# Estimates from a network trained on simulations for possibly hypothetical materials (not calculations)

With ML-r²SCAN+rVV10, we obtain for CsBN2H6 in P21 an electron band mass of 0.98 m_e. With ML-r2SCAN, we obtain for ZnBe₂Te₃ in P6₃mc, no. 186 an electron band mass of 0.47 m_e. With ML-r²SCAN+rVV10, we obtain for RbKH2Br4 in I422 an electron band mass of 0.38 m_e. With ML-r²SCAN+rVV10, we obtain for Rb2ZrI6 in Fm-3m an electron band mass of 1.34 m_e. With ML-r²SCAN+rVV10, we obtain for C₂₀H₂₂F₂O₁₀S₂Zn in C2/m, no. 12 an electron band mass of 6.3 m_e. Calculations on CsRbZrNp₂S₆ in P1̄, no. 2 with ML-r²SCAN+rVV10 yield an electron band mass of 0.69 m_e. Calculations on AgVF6 in C2/m with ML-r2SCAN yield an electron band mass of 8.1 m_e. With ML-r²SCAN+rVV10, we obtain for C₁₃H₁₈N₈ in P1̄, no. 2 an electron band mass of 6.7 m_e.